Q: What does ML-hybrid DFT (HSE06) give for La$_7$MnTa$_8$O$_8$V$_{16}$ (space group P1, #1)?
A: The estimated bandgap energy is 0.0 eV.

Task: estimate the ML-DFT (r2SCAN) result for ZrRh4Si2 (space group P42/mnm).
Answer: plasma energy ħω_p (r2SCAN) 3.5 eV

Q: What does ML-DFT (r2SCAN) give for the (110) surface plane of C$_8$H$_9$NO$_2$S (space group P$\bar{1}$, #2) (from the bulk band edges)?
A: The E$_{vac}$ − E$_{VBM}$ is 5.8 eV.

Task: estimate the ML-r2SCAN with HSE06 band edges result for substitutional vanadium on the Bi site in Bi$_2$TbO$_4$Br (space group P4/mmm, #123) (remark: further charges may be stable; 4f levels left out).
Answer: (−/0) thermodynamic transition level above the valence band edge 2.5 eV

Q: What does ML-r2SCAN+D3 give for a-Ga$_{0.11}$Ge$_{0.1}$Si$_{0.08}$Se$_{0.71}$ (remark: a learned potential made the glass)?
A: The ΔE$_f$ is -0.3 eV per atom.

Task: estimate the ML-r2SCAN+rVV10 with HSE06 band edges result for P-62m Pd2Si(11-21) on F-43m BeS(110) (remark: this method failed a lab check).
Answer: n-type Schottky barrier height 1.8 eV

Q: What does ML-r2SCAN+rVV10 give for La (111)/ζ-Fe2N-structured Mo$_2$C (111) (remark: this method failed a lab check)?
A: The ideal work of separation (W$_{sep}$) is 3.2 J/m^2.

Task: estimate the ML-DFT (r2SCAN) result for ZrO$_2$ with a crystalline AlZr overlayer, interfacial oxygen 7 nm⁻² (remark: a learned potential made the glass; this method failed a lab check).
Answer: effective metal work function 3.6 eV